{"formula": "a-Sb29Si35Te36", "xc": "ML-r2SCAN+rVV10", "remark": "a learned potential made the glass", "density (d) [g/cm^3]": 4.83}
{"formula": "amorphous W59Lu34Si7 oxynitride with 50% N", "xc": "ML-r2SCAN+rVV10", "remark": "a learned potential made the glass", "density (d) [g/cm^3]": 8.31}
{"formula": "a-Si0.53Al0.25B0.12La0.1O1.765", "xc": "ML-r2SCAN+rVV10", "remark": "a learned potential made the glass", "density (d) [g/cm^3]": 2.84}
{"formula": "a-In45Se11Te44", "xc": "ML-r2SCAN+rVV10", "remark": "a learned potential made the glass", "density (d) [g/cm^3]": 5.74}
{"formula": "amorphous As36B36K19Co9 oxide", "xc": "ML-r2SCAN+rVV10", "remark": "a learned potential made the glass", "density (d) [g/cm^3]": 3.12}
{"formula": "amorphous Zr73Si23Na4 oxide", "xc": "ML-r2SCAN+rVV10", "remark": "a learned potential made the glass", "density (d) [g/cm^3]": 4.67}
{"formula": "a-Si0.84Zr0.1B0.06O1.97", "xc": "ML-r2SCAN+rVV10", "remark": "a learned potential made the glass", "density (d) [g/cm^3]": 2.44}
{"formula": "amorphous Al77N23 oxynitride with 25% N", "xc": "ML-r2SCAN+rVV10", "remark": "a learned potential made the glass", "density (d) [g/cm^3]": 3.41}